Surrogate-model predictions

Crystal  Functional  Remark  Work of separation [J/m²]
β′-TaRu (110)/tetragonal WSi2 (101)  ML-predicted r²SCAN+rVV10  -  4.26
cubic Cu3TaSe4 (110)/monoclinic La2Si2O7 (011)  ML-predicted r²SCAN+rVV10  -  0.89
cubic AuZn (110)/tetragonal Ta5Ge3 (110)  ML-predicted r²SCAN+rVV10  -  3.16
rock-salt ThP (100)/tetragonal BaZrN2 (001)  ML-predicted r²SCAN+rVV10  this method failed a lab check: work of separation  1.47
P4/mmm CuAu(101) on F-43m CdS(110)  ML-predicted r²SCAN+rVV10  this method failed a lab check: work of separation  1.05
cubic TiN (100)/cubic BaSe (100)  ML-predicted r²SCAN+rVV10  this method failed a lab check: work of separation  0.57
Pm-3m FeCo(110) on Pnma NiSi(001)  ML-predicted r²SCAN+rVV10  -  3.75
cubic ScPt (111)/L12 VIr3 (111)  ML-predicted r²SCAN+rVV10  -  3.78
orthorhombic Co2Si (100)/cubic Ni3Ge (111)  ML-predicted r²SCAN+rVV10  -  3.88
1:2 ordered perovskite Ba3MgNb2O9 (01-11)/tetragonal AlGaAs2 (001) [zincblende (100)]  ML-predicted r²SCAN+rVV10  -  1.2
Ga (010) deposited on InTaO4 (010)  ML-predicted r²SCAN+rVV10  this method failed a lab check: a work of adhesion's change between two substrates  1.31
hexagonal Ru (0001)/cubic TmAu (100)  ML-predicted r²SCAN+rVV10  -  3.92
cubic PdCu3 (111)/hexagonal Zr (0001)  ML-predicted r²SCAN+rVV10  -  4.04
cubic YPt3 (110)/cubic Ba2MgWO6 (110)  ML-predicted r²SCAN+rVV10  this method failed a lab check: work of separation  1.82
bcc Li (110)/cubic LaNi2 (100)  ML-predicted r²SCAN+rVV10  -  1.53
tetragonal TiAl3 (001)/cubic ZrB12 (100)  ML-predicted r²SCAN+rVV10  -  4.58
orthorhombic YGe3 (001)/cubic Mo3Si (111)  ML-predicted r²SCAN+rVV10  -  3.54
NaCl-type HoS (100)/zircon-type TaBO4 (110)  ML-predicted r²SCAN+rVV10  this method failed a lab check: work of separation  1.17
cubic HfRu (110)/monoclinic V2Se9 (110)  ML-predicted r²SCAN+rVV10  this method failed a lab check: work of separation  2.62
Fm-3m K2PdCl6(111) on Pnma CaH2(001)  ML-predicted r²SCAN+rVV10  -  0.85
orthorhombic V3B4 (001)/cubic ErSb (100)  ML-predicted r²SCAN+rVV10  -  2.98
tetragonal FeNi (101)/β′-TaRu (110)  ML-predicted r²SCAN+rVV10  -  4.66
fcc Cu (111)/trigonal SrZn2As2 (10-11)  ML-predicted r²SCAN+rVV10  this method failed a lab check: work of separation  1.35
fcc Au (110)/tetragonal AgLaOS (102)  ML-predicted r²SCAN+rVV10  this method failed a lab check: work of separation  1.35
cubic LuPd (100)/AlB2-type YSi2 (11-20)  ML-predicted r²SCAN+rVV10  -  2.52
Fm-3m Cu(111) on Fm-3m TaC(100)  ML-predicted r²SCAN+rVV10  -  2.4
cubic YZn (110)/tetragonal ZnSnAs2 (110)  ML-predicted r²SCAN+rVV10  this method failed a lab check: work of separation  1.91
AlB2-type YbSi2 (11-21)/hexagonal Ru (10-11)  ML-predicted r²SCAN+rVV10  -  4.54
CsCl-type NdHg (100)/α-Al (111)  ML-predicted r²SCAN+rVV10  -  2.08
Ca (111) deposited on MgB-ended MgB2 (10−14)  ML-predicted r²SCAN+rVV10  this method has passed no lab check, and failed one on pairs that react  1.98
cubic NaCl (110)/tetragonal CuAlSe2 (101)  ML-predicted r²SCAN+rVV10  -  0.44
tetragonal CdZnTe2 (112) [zincblende (110)]/cubic InSb (110)  ML-predicted r²SCAN+rVV10  -  0.91